Machine-learning estimates, not calculations

Formula & Symmetry & Case & Method & Result \\
\hline
4H-SiC & P63mc & B_Si-Cr_C pair & ML-predicted HSE06 & charge-conserving binding energy for B_Si(-1) + Cr_C(0) → B_Si–Cr_C(-1) 1.2 eV \\
α-quartz SiO2 & - & Nb replacing a Si atom next to Y at a Si site & surrogate HSE06 & binding energy of the +1 complex 0.74 eV \\
monoclinic HfO2 & P21/c & Al occupying one Hf site with Ni at an interstitial site as its nearest neighbour & ML-predicted HSE06 & binding energy for all-neutral constituents 3.66 eV \\
α-Al2O3 & R-3c & Si at a site normally held by Al directly beside Cd on the Al sublattice & ML-HSE06 & binding energy (positive if they attract) (between neutral defects) 7.27 eV \\
wurtzite ZnO & - & Li-on-Zn substitution as a nearest neighbour of the Cd-on-Zn substitution & ML-estimated HSE06 & binding energy (attraction positive) for Cd_Zn(+1) + Li_Zn(-1) → Cd_Zn–Li_Zn(0) 0.63 eV \\
silicon & - & Ag-on-Si substitution as a nearest neighbour of the Ag_Si substitutional defect & ML-HSE06 & binding energy (positive if they attract) (Fermi level at the conduction band's bottom) 1.51 eV \\
rutile GeO2 & - & Ge at an interstitial site and substitutional W on the Ge site side by side & ML-predicted HSE06 & binding energy (positive if they attract) (W_Ge(+2) + Ge_i(+4) → W_Ge–Ge_i(+6)) -2.59 eV \\
bixbyite In2O3 & - & N on O's site next to P on O's site & estimated HSE06 & binding energy (positive if they attract) (Fermi level at the conduction band's bottom) 0.67 eV \\